Compound	Symmetry	Method	Energy gain of the FM state over the most stable alternative spin configuration [meV per magnetic atom]
rhombohedral Ti₄Cr₃TaO₁₄	#166	ML-r²SCAN	-1